At the ML-r²SCAN level, Y2Nb4Al3C3 (space group Cmcm) shows a formation energy from the elements of -0.59 eV per atom. According to ML-r²SCAN, a neutral missing Mg atom (v_Mg) in MgZn6Ga6 (space group Immm) (Mg-rich growth conditions) has an E_form of 0.42 eV. According to ML-HSE06, an Y substitutional on Ba (Y_Ba) in BaNi2O3 (space group Immm) (remark: further charges may be stable) has an ε(+/0) − E_v of 2.47 eV. At the ML-r2SCAN with HSE06 band edges level, a missing P atom (v_P) in erbium pentaphosphate (ErP5O14) (space group Pnma) (growth conditions giving the lowest defect formation energy) (remark: further charges may be stable) shows a formation energy ΔE_f with the Fermi level at the center of the bandgap of 5.16 eV. According to ML-r2SCAN+rVV10, amorphous Cu40Fe39Zr21 oxide (remark: a learned potential made the glass) has a ρ of 5.52 g/cc. At the ML-r2SCAN+rVV10 level, a Pnma AlO2H(100)/F-43m SiC(100) junction (remark: this method failed a lab check) shows an ideal work of separation of 1.63 J m-2. According to an ML model of a dielectric-dependent hybrid + spin-orbit coupling, the interface of β-Al0.75In0.5Ga0.75O3 with β-Ga1.5In0.5O3, strained to β-Ga2O3 (001) (remark: this method failed a lab check) has a valence band offset ΔE_v (positive if lower in β-In0.5Ga1.5O3) of -0.04 eV. According to ML-PBEsol, LaZrFe10 (space group Pmmm) has a shear elastic modulus of 64 GPa. According to an ML model of a dielectric-dependent hybrid + spin-orbit coupling, the interface of CaHfO3 with CaZrO3, strained to KTaO3 (001) (remark: this method failed a lab check) has a valence band offset ΔE_v (positive if lower in CaZrO3) of 0.01 eV. According to ML-r²SCAN, Ca5Si3O11 (space group Pmn21) has a shear elastic modulus of 44.0 GPa. At the ML-r²SCAN level, amorphous HfO2 covered by Nb3Ir (remark: a learned potential made the glass) shows a work per unit area to separate the interface without relaxation of 3.10 J m-2. At the ML-r²SCAN level, the (100) surface plane of Ti2TaAu (space group P4/mmm) shows a workfunction of 3.74 eV.